Q: What does ML-HSE06 give for a H interstitial defect in TlLuTe2 in R-3m (remark: further charges may be stable)?
A: The transition level above valence band (0/-1) is 0.0 eV.